A fitted model's guesses for materials that may not exist

crystal  space group  system  theory  remark  ionization potential [eV]
Ho2O5Zr(101)  Pnma  from the bulk band edges  ML-r2SCAN meta-GGA  4f levels left out  6.24
infinite-layer CaCuO2(111)  -  from the bulk band edges  ML-r²SCAN+U  -  4.76
ordered GaAs0.5P0.5(001)  I-42d  from the bulk band edges  ML-r2SCAN meta-GGA  -  4.95
BaLaGaTiO6  F-43m  (331) surface, from the bulk band edges  ML-HSE06 hybrid DFT  -  6.86
CrCs2F6Na(0001)  R-3m  from the bulk band edges  ML-HSE06 hybrid DFT  -  5.51
CuErMnS3(130)  Cmcm  from the bulk band edges  ML-HSE06 hybrid DFT  4f levels left out  5.40
SrCaP2S7  P21/c  (100) surface, from the bulk band edges  ML-r²SCAN+U  -  6.02
BeLi2Se4Sn(001)  I-42m  from the bulk band edges  ML-HSE06 hybrid DFT  -  5.05
Ag2Mn3O4  C2/c  (20-1) surface, from the bulk band edges  ML-r²SCAN+U  -  4.58
SnSiO3  P2/c  (100) surface, from the bulk band edges  ML-r2SCAN meta-GGA  -  5.47
BaO5TiV(10-10)  P-3m1  from the bulk band edges  ML-r²SCAN+U  -  4.36
BaKP(11-21)  P-62m  from the bulk band edges  ML-r2SCAN meta-GGA  -  2.30
CsF6ORe(010)  P21/c  from the bulk band edges  ML-HSE06 hybrid DFT  -  9.83
P2SSe2(10-17)  R-3m  from the bulk band edges  ML-r²SCAN+rVV10  -  5.14
CoMg30O32Y(11-20)  P3m1  from the bulk band edges  ML-r2SCAN meta-GGA  -  3.08
In2STe2(110)  Imm2  from the bulk band edges  ML-r²SCAN+rVV10  -  5.96
O5Sc2Sn(011)  P-1  from the bulk band edges  ML-HSE06 hybrid DFT  -  7.62
C5H6P3NaO7(101)  P21/m  from the bulk band edges  ML-r²SCAN+rVV10  -  7.01
MnS  F-43m  (210) surface, from the bulk band edges  ML-HSE06 hybrid DFT  -  7.07
SH4CoGeO4·H2O  Pmn21  (110) surface, from the bulk band edges  ML-r²SCAN+U+rVV10  -  5.85
I3SnTl(010)  Cmcm  from the bulk band edges  ML-HSE06 hybrid DFT  -  5.30
O3PdSr(110)  C2221  from the bulk band edges  ML-HSE06 hybrid DFT  -  5.87
BaSe4Te(001)  P21/c  from the bulk band edges  ML-HSE06 hybrid DFT  -  5.06
C2N4SrZn(010)  Cmcm  from the bulk band edges  ML-HSE06 hybrid DFT  -  6.11
HfPd4Sb4Ti2(110)  I-42m  from the bulk band edges  ML-HSE06 hybrid DFT  -  4.72
FeO8OsSr4(130)  Cmmm  from the bulk band edges  ML-r²SCAN+U  -  3.45
O15Sc5Ta3(010)  Pnc2  from the bulk band edges  ML-r²SCAN+rVV10  -  7.69
Bi2S6Se2Sr5(0001)  P-3m1  from the bulk band edges  ML-r²SCAN+rVV10  -  6.04
HgIr2S4(310)  Fd-3m  from the bulk band edges  ML-r²SCAN+rVV10  -  5.44
Al2CdO4(100)  Fd-3m  from the bulk band edges  ML-HSE06 hybrid DFT  -  6.87
Rb2Cr2O7  P-1  (11-1) surface, from the bulk band edges  ML-r2SCAN meta-GGA  -  7.22
In5S12Sb3(001)  P21/m  from the bulk band edges  ML-HSE06 hybrid DFT  -  6.43